Estimated by a model fitted to DFT

[ML-predicted r2SCAN+rVV10] P4/mmm TiAl(001) on Fd-3m YNi2(100): interface separation energy = 3.7 J/m²